# A fitted model's guesses for known or invented materials (not first-principles results)

Task: estimate the ML-r2SCAN+rVV10 with HSE06 band edges result for the In (110)/MgTiO3 (01-12) interface, fit 3 (remark: this method failed a lab check).
Answer: electron barrier 1.2 eV

Q: What does ML-r2SCAN+rVV10 with HSE06 band edges give for the BaNb4O6 (001)/Ba2ZnN2 (001) interface (remark: this method failed a lab check)?
A: The electron barrier is 0.1 eV.